Estimates from a network trained on simulations for known or invented materials.

With ML-r2SCAN shifted to the HSE06 gap, we obtain for potassium dicyanamide (KC₂N₃) (P2₁/c, monoclinic) a ν_d of 26.6.
With ML-r2SCAN+rVV10 shifted to the HSE06 gap, we obtain for CdMn2O8 (Im-3) a ν_d of 7.0.